Predictions of a model fitted to DFT for known or invented materials.

Compound, Space group, Case, Functional, Remark, Result
CuAl2(211) on top of ZrTe5(010), -, -, ML-r2SCAN+rVV10, -, work function of CuAl2 minus that of ZrTe5 -0.1 eV
double perovskite TiMgGd2O6, -, at a temperature of 300 K, ML-DFT (r2SCAN), -, median phonon group velocity (heat-carrying modes) 3.3 km s⁻¹
Ba(110) on Ti-ended Ti5Si3(10−11) (Mn5Si3 structure), -, -, ML-r2SCAN+rVV10, this method failed a lab check, wetting angle 0 °
RbSeO2Cl, P21/m, -, ML-DFT (r2SCAN), -, elastic stiffness C44 10 GPa